1. NiCa3O4 (P-43m, #215): ML-DFT-HSE06 predicted E_gap 3.45 eV
2. H2Pt2O5 (R3m): ML-DFT-r2SCAN hole effective mass 2.60 m0
3. Na2SiO3 (P212121), neutral Na vacancy, Na-rich: ML-DFT-r2SCAN ΔEf 4.60 eV
4. Si8H15SN2O (P-1, #2): ML-r2SCAN+rVV10 electron effective mass m* 2.07 m0
5. Hg2Tl6SeS2 (C2/m, #12), vacant Tl site, in the growth that favours it most: ML-r2SCAN with HSE06 band edges (remark: further charges may be stable) defect formation energy E^f for a mid-gap Fermi level 0.43 eV
6. TiN(001) bonded to YPO4(100) (zircon structure): ML-r2SCAN+rVV10 (remark: this method failed a lab check) interfacial cleavage energy 0.77 J/m^2
7. Ca6Sb2AsP (P21/c), C on As's site, in the growth that favours it most: ML-r2SCAN+rVV10 with HSE06 band edges (remark: further charges may be stable) defect formation energy E^f for a mid-gap Fermi level 2.57 eV
8. NbN(10-10) [P-6m2]/Sr3P4(100) [Fdd2], fit 3: ML-r2SCAN+rVV10 with HSE06 band edges (remark: this method failed a lab check) Ec − EF at the interface 0.76 eV
9. Cu(111) on SiO2(101) (α-cristobalite structure): ML-r2SCAN+rVV10 with HSE06 band edges Ec − EF at the interface 3.90 eV
10. LaPuZnCuGeF7 (P4mm, #99): ML-DFT-r2SCAN rigidity modulus 23.0 GPa
11. YH2(111) [Fm-3m]/TiO2(112) [I41/amd] stack: ML-r2SCAN+rVV10 (remark: this method failed a lab check) work of separation (WoS) 1.68 J/m^2
12. TbPm2Sn2B3O13 (C2, #5): ML-DFT-r2SCAN (remark: without LO-TO splitting) highest Γ-point phonon frequency 1213 cm^-1
13. Hf5Sn3/AlGaSb2(110) Schottky contact: ML-DFT-r2SCAN specific interfacial energy 0.47 J/m^2
14. YSc5N6 (C2/m, #12): ML-DFT-r2SCAN static εr 69
15. K5US5 (C2/m), (011) surface, from the bulk band edges: ML-DFT-HSE06 E_vac − E_VBM 3.89 eV
16. TaRh3/Si(111) Schottky contact: ML-r2SCAN with HSE06 band edges (remark: this method failed a lab check) Ec − EF at the interface 0.64 eV
17. 23.4Bi2O3·45.5SnO2·14.5In2O3·16.6HfO2 glass: ML-r2SCAN+rVV10 (remark: a learned potential made the glass) elastic modulus (E) 87 GPa
18. amorphous Ge35Sb4Te61: ML-r2SCAN+D3 (remark: a learned potential made the glass) energy of formation per atom 0.05 eV per atom
19. Os(0001) on TiSi-ended Ti5Si3(10−11) (Mn5Si3 structure): ML-r2SCAN+rVV10 (remark: this method failed a lab check) interfacial cleavage energy 4.60 J/m^2
20. MgPtTe4 bilayer: ML-r2SCAN+rVV10 (remark: this method failed a lab check) reversible work of separation per unit interface area 0.396 J/m^2
21. TiTe/ZnO(0001) Schottky contact: ML-r2SCAN with HSE06 band edges (remark: this method failed a lab check) Ec − EF at the interface -0.75 eV
22. stack with a mixed oxide of silver (50%) and thallium (50%) between amorphous SiO2 and amorphous HfO2 at a coverage of 3.6×10¹⁴ cations/cm²: ML-DFT-r2SCAN (remark: a learned potential made the glass; this method failed a lab check; the HfO2 is largely crystalline) threshold-voltage change (ΔVTH) -1.009 V
23. VMoO5F (P-1): ML-r2SCAN+U bulk modulus B 35.1 GPa
24. AgCu15Mo8O32 (Pbcm, #57): ML-DFT-HSE06 predicted E_gap 2.28 eV
25. RhCu7O6 (R-3m, #166), neutral vacant Cu site, Cu-rich: ML-DFT-r2SCAN ΔEf 0.77 eV
26. RuGa/AlP(001) Schottky contact: ML-r2SCAN with HSE06 band edges (remark: this method failed a lab check) Ec − EF at the interface 0.81 eV
27. NaGdAs2O7 (C2, #5): ML-DFT-r2SCAN rigidity modulus 33.1 GPa
28. Pb(111) bonded to MoC(10−10) (tungsten carbide structure): ML-r2SCAN+rVV10 (remark: this method failed a lab check) interfacial cleavage energy 1.66 J/m^2
29. 1L ZrS3/Au(100) interface: ML-r2SCAN+rVV10 with HSE06 band edges (remark: this method failed a lab check) Ec − EF at the interface 0.17 eV
30. Os(0001) bonded to BaF2(111) (fluorite structure): ML-r2SCAN+rVV10 with HSE06 band edges Ec − EF at the interface 3.66 eV
31. NaZnPSe4 (I-4): ML-r2SCAN+rVV10 electron effective mass m* 1.22 m0
32. Zr on Ge(001): ML-DFT-r2SCAN specific interfacial energy -1.97 J/m^2